Neural-network predictions for possibly hypothetical materials (not calculations)

| Crystal | Theory | Valence band offset Ev(Bi2Se3) − Ev(SnSb2Te4) [eV] |
|---|---|---|
| R-3m Bi2Se3(0001) on R-3m SnSb2Te4(0001) | ML-r²SCAN+rVV10 with HSE06 band edges | -0.96 |